crystal & space group & theory & estimated derivative of the smallest direct gap with respect to ln V [eV] \\
\hline
Sr2CaSi2O7 & P-421m & ML-r2SCAN & -4.60 \\
Sr$_9$Sn$_3$Te$_4$S$_8$ & Cc & ML-r2SCAN+rVV10 & 2.91 \\
CaZnHf2N4 & Cmcm & ML-r2SCAN & 2.80 \\
KIn$_3$CF$_9$ & Fmm2 & ML-r2SCAN & 1.73 \\
Sc$_3$SnBr$_3$O$_5$ & P2$_1$ & ML-r2SCAN+rVV10 & -1.59 \\
In$_3$O$_2$F$_5$ & Pnma & ML-r2SCAN & -5.38 \\
Sn$_4$Mo$_2$As$_2$P$_2$O$_{23}$ & P2$_1$ & ML-r2SCAN+U & -1.39 \\
Y$_2$SiS$_5$ & Pbam & ML-r2SCAN & 0.38 \\
ZnSbS$_2$Br & Pnma & ML-r2SCAN & -0.87 \\
La$_2$O$_2$Se (lanthanum oxyselenide) & I4/mmm & ML-r2SCAN & -1.44 \\
CsCrAs$_2$O$_7$ & P2$_1$/c & ML-r2SCAN+U & -2.20 \\
LiAu$_3$ZrTe$_4$ & P$\bar{4}$3m & ML-r2SCAN & -2.42 \\
CsAgSe & P21/c & ML-r2SCAN+rVV10 & -1.12 \\
NiVO$_3$ & P$\bar{1}$ & ML-r2SCAN+U & 1.79 \\
C16H14BaO8 & C2/c & ML-r2SCAN+rVV10 & 1.50 \\
Lu$_5$Bi$_3$O$_{12}$ & I2$_1$2$_1$2$_1$ & ML-r2SCAN & 1.87 \\